However they are worded, all statements below give machine-learned estimates of the named method's results, not calculations or measurements. Some random noise has been added.

ML-r²SCAN puts the relaxed separation work (lower of the values for leaving the impurity on the film or on the substrate) for the Au(111)/Ti-terminated TiB2(0001) boundary decorated with magnesium at a coverage of 0.57 ML (remark: not checked against measurements) at 3.0 J m⁻².
If ML-r²SCAN is used for SrO-terminated SrTiO3(001) coated with Cu(111), with oxygen at an areal density of 11.9 nm^-2 at the boundary (remark: not checked against measurements), the resulting relaxed work of separation is 0.2 J m⁻².
The relaxed separation energy per unit area obtained with ML-r²SCAN for Cr(110) deposited over a sheet density of 1.2e15 hydrogen atoms per cm² on β-silicon nitride-structured Si3N4(10-10) (remark: not checked against measurements) is 1.9 J m⁻².
Within ML-r²SCAN, the interfacial work of separation (both surfaces relaxed, impurity retained by the one that binds it more strongly) for the Rh(111)/MoN(10-11) junction incorporating 1.0e15 atoms/cm² of magnesium (remark: not checked against measurements) comes to about 2.1 J m⁻².
Based on ML-r²SCAN, the relaxed adhesion energy (work per area to split the interface, minimized over which surface keeps the impurity) for an overlayer of Mo(110) on B-terminated TiB2(0001) with chlorine at an areal density of 11.1 nm^-2 at the buried interface (remark: not checked against measurements) is estimated at 0.5 J m⁻².
This section concerns Bi(0001) deposited over 1.1e15 hydrogen atoms per square centimetre on NiGe(011) (remark: this method has passed no lab check, and failed one on pairs that react), whose impurity-modified work of separation in ML-r²SCAN+rVV10 is 0.60 J m⁻².
Here the relaxed separation work (lower of the values for leaving the impurity on the film or on the substrate) for the Cu(111)/Sc-terminated ScB2(0001) stack with fluorine at a coverage of 0.14 ML between the layers (remark: this method has passed no lab check, and failed one on pairs that react) is given by ML-r²SCAN+rVV10 as about 2.47 J m⁻².
The ML-r²SCAN data give the film-substrate work of separation (including relaxation, with the impurity remaining on the surface where it is more stable) for MoO2(-101) covered first with 10.2 manganese atoms per square nanometre and then with Sn(100) (remark: not checked against measurements) as about 0.9 J m⁻².
The predicted film-substrate work of separation (including relaxation, with the impurity remaining on the surface where it is more stable) for Pd(001) on IrO2(110) with a sheet density of 7.0e14 nitrogen atoms per cm² trapped beneath the film (remark: not checked against measurements), using ML-r²SCAN, is 1.4 J m⁻².
Method: ML-r²SCAN; property: relaxed interfacial work of separation; structure: an overlayer of Ir(001) on Y2O3(110) with an amount of zirconium equivalent to 0.40 ML at the buried interface (remark: not checked against measurements); value: 2.6 J m⁻².
With the ML-r²SCAN functional, the relaxed work of separation for Ta2C(01-11) coated with TiN(001), with hydrogen at 0.12 monolayer coverage at the boundary (remark: not checked against measurements) works out to about 1.7 J m⁻².
For reference, the ML-r²SCAN relaxed work of separation (cost per unit area of detaching the film, with the impurity on the more favourable face) for the V(110)-on-Zr-terminated Zr2SnC(0001) interface carrying 0.12 ML of hydrogen (remark: not checked against measurements) is 3.6 J m⁻².
Note that the ML-r²SCAN+rVV10 relaxed interfacial work of separation for Pb(111) on Al-terminated Ti2AlC(0001) with 4.1 atoms/nm² of silicon between them (remark: this method has passed no lab check, and failed one on pairs that react) is 0.79 J m⁻².
The ML-r²SCAN+rVV10 result for the work of separation (relaxed separated slabs minus the joined interface, per unit area, with the impurity on its preferred side) of a layer of Ti(0001) on a substrate of YF3(001) with 1/2 ML of manganese sandwiched between them (remark: this method failed a lab check: a work of adhesion's change between two substrates) is 1.1 J m⁻².
The table lists the ML-r²SCAN+rVV10 work of separation (relaxed separated slabs minus the joined interface, per unit area, with the impurity on its preferred side) for Sc(0001) in contact with Ta-terminated Ta2B(001) across an interface containing 4.0e14 carbon atoms per square centimetre (remark: this method has passed no lab check, and failed one on pairs that react) as 3.3 J m⁻².
Checked the ML-r²SCAN relaxed interfacial work of separation for the Be(0001)-on-Nb-terminated NbB2(0001) interface carrying oxygen at 1/3 monolayer coverage (remark: not checked against measurements) and got 2.2 J m⁻².
